Formula; Symmetry; System; Functional; Remark; Result
glassy Si0.74Ti0.26O0.98N0.68; -; -; ML-r2SCAN+rVV10; a learned potential made the glass; elastic modulus 134 GPa
Mg6AsPN6; Pbca; -; ML-r2SCAN; -; low-frequency dielectric constant 11.9
CoRuRh2(11-23) slab; R-3m; -; ML-r2SCAN; -; γ_surf 2.29 J m-2
Rb2RuCl4F2; C2/m; -; ML-r2SCAN+rVV10; -; average electron effective mass 33 m₀
CsGaP2; P-421m; temperature: 300; ML-r2SCAN+rVV10; -; mean κ_lat at 300 K with no phonon–isotope scattering (r2SCAN phonon BTE) 2.11 W/(m K)
HfSi2 (001) (Cmcm) on top of InAs (110) (F-43m); -; -; ML-r2SCAN+rVV10; this method failed a lab check; work of separation 1.10 J m-2
Cu2ZnSiTe4 (001) (I-42m) on top of CuInSe2 (101) (I-42d), coincidence cell 2; -; -; ML-r2SCAN+rVV10 with HSE06 band edges; -; valence band offset Ev(film) − Ev(substrate) 0.61 eV
W5Si3 (110) (I4/mcm)/MgO (100) (Fm-3m); -; -; ML-r2SCAN+rVV10 with HSE06 band edges; this method failed a lab check; electron barrier height 3.05 eV
RuAl (110)/Mo2N (100) stack; -; -; ML-r2SCAN+rVV10; this method failed a lab check; work of separation 3.88 J m-2
YRh2Al5; Immm; -; ML-r2SCAN; -; estimated band-gap energy 0.00 eV
SnMnO3; P63/mmc; -; ML-HSE06; -; high-frequency dielectric constant 4.13
ErGa3/AlN (10-10) contact; -; -; ML-r2SCAN with HSE06 band edges; "this method failed a lab check; 4f levels left out"; electron barrier height 2.35 eV
β-Al1.5Ga0.5O3/β-Al0.75Ga1.25O3 on β-Sc0.5In1.5O3(001); -; -; an ML model of a dielectric-dependent hybrid + spin-orbit coupling; this method failed a lab check; conduction band offset Ec(second layer) − Ec(first layer) -0.60 eV
Sc8Zn7In5Sn14O46; Amm2; -; ML-r2SCAN; -; shear elastic modulus 55 GPa
ZnCdSe (Zn fraction 0.4375)/In0.125Ga0.875As0.5625P0.4375 (substrate: InP(001)); -; -; ML-HSE06 + spin-orbit coupling; this method failed a lab check; valence band offset Ev(first layer) − Ev(second layer) -0.82 eV
AgVF5; C2/c; at 300 K; ML-r2SCAN+U; -; kL (no isotope scattering) 1.13 W/(m K)
TaV2O6N(1 1 1) slab; Pa-3; from the bulk band edges; ML-r2SCAN; -; ionization energy 8.27 eV
Sr6YGa(BO3)6; R-3; at 300 K; ML-r2SCAN+U; -; kL (no isotope scattering) 2.20 W/(m K)
Gd3AsO7; Cmcm; -; ML-r2SCAN and HSE06; -; high-frequency dielectric constant 4.04
In9GaNi3AsN3; Cmmm; -; ML-r2SCAN; -; estimated band-gap energy 0.00 eV
Fddd Sc2S3(001) on P42/mnm MgF2(110); -; -; ML-r2SCAN+rVV10 with HSE06 band edges; -; valence band offset Ev(film) − Ev(substrate) 5.46 eV
ZnGa2SnP4; P63; Al atom occupying a Sn lattice site (AlSn); ML-HSE06; further charges may be stable; (-/0) charge transition level above the VBM 0.04 eV
MgPtCu2O4(1 1 -1) slab; P2/m; from the bulk band edges; ML-r2SCAN; -; ionization energy 4.92 eV
B5CN4; I-4m2; -; ML-r2SCAN; -; formation enthalpy -0.97 eV atom⁻¹
K2Cr3Bi4O12; C2/m; -; ML-r2SCAN; -; effective mass (holes) 5.5 m₀
SiGe (Ge fraction 0.875)/GaAs (substrate: GaAs(001)); -; -; ML-HSE06 + spin-orbit coupling; this method failed a lab check; conduction band offset Ec(second layer) − Ec(first layer) -0.02 eV
C4H18F2O9Si2; P-1; -; ML-HSE06; -; estimated band-gap energy 7.66 eV
HgCdTe2; R3m; interstitial H (H_{i}); an ML model of the study of a defect (r2SCAN+rVV10, against HSE06's band edges); further charges may be stable; defect formation energy (DFE) with EF at the center of the band gap, under defect-favoring growth conditions 1.43 eV
Ag2HfSiO5(1 1 0) slab; P212121; from the bulk band edges; ML-HSE06; -; ionization energy 6.92 eV
W3Cr on amorphous Al2O3 with 7 O/nm² between them; -; -; ML-r2SCAN; a learned potential made the glass; unrelaxed interfacial separation energy per unit area 1.75 J m-2
RhGe/c-BN (001) contact; -; -; ML-r2SCAN; -; interfacial energy 4.67 J m-2
La3Te4PbC2Se5; Cmc21; neutral vacant C site (VC), C-rich; ML-r2SCAN+rVV10; -; E_form 0.90 eV